Estimates for ideal, clean interfaces

a tetragonal TiH2(101)/zinc-blende AlSb(100) junction was studied in ML-estimated r2SCAN+rVV10 (remark: this method failed a lab check: work of separation), where its work of separation equals 1.1 J/m².